Provenance: each value below was estimated by a machine-learned model emulating the named method, and none was calculated or measured. Some random noise has been added.

The work of separation after relaxation obtained with surrogate r2SCAN+rVV10 for Al3Sc(111) bonded to YOF(0001) (rhombohedral oxyfluoride structure) with 9.2 atoms/nm² of F in between (remark: this method failed a lab check: a work of adhesion's change between two substrates) is 0.7 J/m².
Next is Ni(111)/cubic perovskite-type KTaO3(110) with 3.3e14 atoms/cm² of H between film and substrate (remark: this method failed a lab check: a work of adhesion's change between two substrates), where surrogate r2SCAN+rVV10 puts the work of separation at about 0.9 J/m².
The work of separation (relaxed, with the impurity staying on whichever surface gives the lower energy) that surrogate r2SCAN+rVV10 assigns to Cd(0001) in contact with ZrO2(101) (tetragonal zirconia structure) across an interface containing 11.0 C atoms per square nanometre (remark: this method failed a lab check: a work of adhesion's change between two substrates) is 0.4 J/m2.
Evaluating the relaxed work of separation (cost per unit area of detaching the film, with the impurity on the more favourable face) for Ti(0001) in contact with rock salt-type ScN(001) across an interface containing Cl at 1 monolayer coverage (remark: this method failed its lab check) with surrogate r2SCAN+rVV10 gives 0.5 J/m2.
Using surrogate r2SCAN, we find that the relaxed separation energy per unit area for the Ni(111)/ZrO2(100) (polar orthorhombic hafnia structure) boundary decorated with Al at 0.53 monolayer coverage (remark: not checked against measurements) is 1.53 J/m2.
Question: For a film of Pt(111) on ZrO2(001) (baddeleyite structure) with 2.8e14 F atoms per square centimetre at the interface (remark: this method failed a lab check: a work of adhesion's change between two substrates), what is the relaxed adhesion energy (work per area to split the interface, minimized over which surface keeps the impurity) in surrogate r2SCAN+rVV10? Answer: 1.79 J/m².
Property: relaxed work of separation; system: Ni(111) on AlF3(11-20) (rhombohedral trifluoride structure) with S at 0.21 monolayer coverage between them (remark: not checked against measurements); surrogate r2SCAN value: 0.3 J/m².
For the interfacial work of separation for the Pd(111)/spinel-type MgAl2O4(001) interface after the addition of 13.8 atoms of Cl per square nanometre (remark: this method failed a lab check: a work of adhesion's change between two substrates), the surrogate r2SCAN+rVV10 value is 0.5 J/m2.
Within the surrogate r2SCAN+rVV10 approximation, the interfacial work of separation for the Zn(0001)/Ti-ended Mn5Si3-type Ti5Si3(10-11) stack with 0.43 ML of O between the layers (remark: this method has passed no lab check, and failed one on pairs that react) takes the value about 0.8 J/m².
For the work of separation (relaxed separated slabs minus the joined interface, per unit area, with the impurity on its preferred side) of an overlayer of Ni(001) on corundum-type Al2O3(11-20) with 9.8 Mg atoms per square nanometre at the buried interface (remark: this method failed a lab check: a work of adhesion's change between two substrates), surrogate r2SCAN+rVV10 yields 1.6 J/m².
The work of adhesion (energy per area to part the interface into relaxed surfaces, leaving the impurity where the energy is lower) obtained with surrogate r2SCAN+rVV10 for the Y(0001)/δ-MoN-type MoN(10-10) interface after the addition of 6.2e14 N atoms per square centimetre (remark: this method has passed no lab check, and failed one on pairs that react) is 3.05 J/m2.
With the surrogate r2SCAN functional, the relaxed separation work (lower of the values for leaving the impurity on the film or on the substrate) for AgMg(110)/ZnTiO3(0001) (ilmenite structure) with 6.8 F atoms per square nanometre between film and substrate (remark: not checked against measurements) works out to 1.05 J/m².
Note that the surrogate r2SCAN work of separation (relaxed separated slabs minus the joined interface, per unit area, with the impurity on its preferred side) for an overlayer of CuAu(101) on WSi2(101) (molybdenum disilicide structure) with Al at 1/4 monolayer coverage at the buried interface (remark: not checked against measurements) is 2.3 J/m².
We consider the Ru(0001)/LiTaO3(10-10) (lithium niobate structure) stack with O impurities at 1.1e15 cm⁻² between the layers (remark: not checked against measurements), for which the surrogate r2SCAN work of separation (relaxed separated slabs minus the joined interface, per unit area, with the impurity on its preferred side) is about 0.1 J/m².
Using surrogate r2SCAN+rVV10, we find that the interfacial work of separation for the Pd(001)/PtCoO2(01-12) (delafossite structure) stack with 11.6 atoms of Mg per square nanometre between the layers (remark: this method has passed no lab check, and failed one on pairs that react) is 3.20 J/m2.
Surrogate r2SCAN film-substrate work of separation (including relaxation, with the impurity remaining on the surface where it is more stable) for the Bi(0001)/W-ended WC(0001) (tungsten carbide structure) stack with S at 0.43 monolayer coverage between the layers (remark: not checked against measurements): about 0.9 J/m².
The surrogate r2SCAN prediction for the impurity-modified work of separation of the Pd(111)/TiN(110) (rock salt structure) boundary decorated with Si impurities at 1.2e15 cm⁻² (remark: not checked against measurements) is 3.1 J/m².
For the film-substrate work of separation (including relaxation, with the impurity remaining on the surface where it is more stable) of Nb2O5(111) (B-type pentoxide structure) coated with Os(0001), with Cl at a coverage of 1/2 ML at the boundary (remark: not checked against measurements), surrogate r2SCAN yields about 0.11 J/m2.
